Neural-network predictions (not calculations):

When a Be$_{\mathrm{B}}$ center in Sr$_{8}$Al$_{10}$O$_{5}$(BO$_{3}$)$_{12}$ in No. 2 is calculated with ML-r2SCAN with HSE06 band edges (remark: further charges may be stable), the acceptor level (-/0) above E$_{v}$ is 1.87 eV. We ran ML-HSE06 on an Ag$_{\mathrm{Mg}}$ center in AgMg$_{2}$AlS$_{4}$ in No. 121 (remark: further charges may be stable) and found that its acceptor level (-/0) above E$_{v}$ is 0.91 eV. We ran ML-r²SCAN on LaMgBi2 in P4/nmm and found that its K$_{0}$ is 47.4 GPa. We ran ML-r²SCAN on Sc$_{4}$MgIn$_{3}$ in No. 139 and found that its average linear thermal expansion coefficient at room temperature is 13.0 ppm/°C. We ran ML-r²SCAN on non-crystalline Si$_{0.6}$Al$_{0.35}$Y$_{0.05}$O$_{1.06}$N$_{0.5}$ (remark: a learned potential made the glass) and found that its static relative permittivity is 7.6. When an I$_{\mathrm{O}}$ center in PbTiO$_{3}$ in No. 87 is calculated with ML-HSE06 (remark: further charges may be stable), the donor level (0/+) above E$_{v}$ is 2.87 eV. When Sb on Mg's site in Mg5ZnSb4 in P3m1 is calculated with ML-r2SCAN with HSE06 band edges (remark: further charges may be stable), the donor level (0/+) above E$_{v}$ is 0.46 eV. We ran ML-r2SCAN+rVV10 on C16H11AgN4S3 in P-1 and found that its predicted band gap E$_{g}$ is 2.08 eV.